Surrogate-model predictions

| formula | symmetry | case | functional | remark | result |
|---|---|---|---|---|---|
| zinc-blende SiGe | - | tin in place of one germanium atom paired with a missing germanium atom, an ordered alloy | surrogate HSE06 | shallow levels aren't counted | 0/-1 level relative to the VBM 0.54 eV |
| c-Si | - | Pt_Si-Si_i complex | ML-predicted HSE06 | - | energy gain upon Pt_Si(0) + Si_i(+1) → Pt_Si–Si_i(+1) 2.32 eV |
| ZrSiO4 | I41/amd | Li substituting for Si in the first coordination shell of Ta on the Si sublattice | estimated HSE06 | shallow levels aren't counted | position of the +1/0 level above the VBM 1.22 eV |
| rhombohedral LaAlO3 | R-3c | nearest-neighbor pair of a Ga atom occupying an Al site and B in place of one Al atom | surrogate HSE06 | shallow levels aren't counted | ε(+1/0) measured down from the conduction band edge 4.79 eV |
| monoclinic Ga2O3 | - | nearest-neighbor pair of interstitial carbon and sulfur at an oxygen site | estimated HSE06 | - | binding energy (positive if they attract) (between neutral defects) 0.08 eV |
| Ge | Fd-3m | mobile interstitial Sr, q = +2, diamond-cubic | ML-HSE06 | - | diffusion barrier 1.44 eV |
| monoclinic HfO2 | - | complex of the Ag-on-Hf substitution and the F interstitial at nearest-neighbour separation | ML-predicted HSE06 | - | binding energy of the neutral pair 1.31 eV |
| crystalline InGaZnO4, with Ga and Zn ordered in rows | - | substitutional P on the O sublattice paired with Re at a Ga site | estimated HSE06 | shallow levels aren't counted | ε(+7/+5) referenced to the valence band edge 0.52 eV |
| GaSb | F-43m | Ge migration by the vacancy mechanism, zinc-blende, on Ga's site, paired with a vacancy of Ga, charge +2 | estimated r2SCAN | - | migration barrier 1.89 eV |
| ZnS | F-43m | Pt interstitial [+1], zinc-blende | estimated HSE06 | - | migration barrier 0.45 eV |
| 3C-SiC | F-43m | Ru-on-Si substitution and O on the C sublattice side by side | ML-predicted HSE06 | - | fixed-charge binding energy for O_C(+1) + Ru_Si(0) → O_C–Ru_Si(+1) 1.3 eV |
| antiferrodistortive SrTiO3 | - | complex of an indium atom occupying a strontium site and a vacancy on the titanium site | surrogate HSE06 | - | neutral complex dissociation energy 2.2 eV |
| zinc-blende ZnTe | - | one Mo atom in place of a host Zn atom immediately neighbouring Sr at a site normally held by Zn | surrogate HSE06 | - | binding energy (attraction positive) for Mo_Zn(+1) + Sr_Zn(0) → Mo_Zn–Sr_Zn(+1) 0.1 eV |
| anatase TiO2 | - | interstitial Na atom and the Li interstitial side by side | ML-estimated HSE06 | - | binding energy (Fermi level at mid-gap) -0.02 eV |
| wurtzite AlN | - | substitutional Sc on the Al site and an extra Fe atom between lattice sites on neighbouring sites | estimated HSE06 | shallow levels aren't counted | transition level above valence band (+2/+1) 1.19 eV |
| diamond | - | H_i-Mn_i complex | ML-predicted HSE06 | - | complex binding energy with E_F at the conduction band's bottom 1.95 eV |